Estimates, from a fitted model

For each compound: ML-estimated band gap energy [eV]; ML-estimated bulk modulus B [gigapascals]; ML-estimated electronic dielectric constant; ML-estimated volume per atom V₀ [Å³]
SnRb4I6 | 2.91 9.7 3.4 46.3
Y2EuO4 | 2.74 127 4.1 14.83
Cu3O4P | 2.36 86 4.1 11.48
V2Cu4O9 | 1.92 73 5.1 11.54
Cu0.78In0.17Ga0.83Se2 | 1.49 58 7.6 22.6
GeSbTe2Cl | 0.98 32.5 13 30.5
WRb4O5 [#2] | 3.78 38.3 2.9 20.1
Hg3Bi2S2I8 | 2.10 17.6 7.2 35.8
Cs2SnI4.27Cl1.73 [#225] | 1.61 10.4 4.0 40.8
Zn0.07Ga1.93F3 | 4.05 32.5 3.0 15.03
BaZr0.11Ti0.89O3 | 3.28 122 5.2 13.03
BiI0.1Br0.9 | 0.31 19.5 9 34.6
Li0.14Na0.86AsSe2 | 1.71 21.6 7.2 25.2
Cs3LiW1.8Cr0.2O8 [#164] | 4.19 26.0 2.8 20.0
Sn0.9Ge0.1P | 0.73 56 16 22.8
SrLi2SiS4 [#121] | 4.35 47.8 4.4 20.2
Dy2SeS4 | 1.77 63 7.0 22.0
Ge1.01Pt0.01Ga0.0096In0.0004Te [#225] | 0.56 41.2 49 27.0
Ni2Tm2O5 | 2.89 166 4.4 11.17
MnCu4As2S8 | 1.47 69 9 19.40
TlGeI3 | 1.83 16.2 7.4 39.0
LuSeI | 3.04 24.3 5.1 33.0
Cd2SbN3 | 1.10 111 6.6 15.41
Ni0.15Fe0.85F3 | 3.57 28.6 2.6 12.87
Cs2AgBi0.88Sb0.12Br6 | 2.14 23.7 4.8 36.2
ZnYRbSe3 | 2.52 28.6 5.1 28.4
Gd0.06H1.6S0.7Y0.94 | 2.52 77 6.4 13.45
Sb2Te1.7S1.3 | 0.57 35.7 29 28.7
Y2As0.15Se2.85 | 1.88 64 7.3 25.7
Zn0.23Mg0.77Ga2O4 | 5.13 187 3.4 10.27
Hg6Rb2S7 | 1.60 36.7 6.1 26.5
Mo0.82W0.18S0.16O1.84 | 1.35 186 7.5 11.46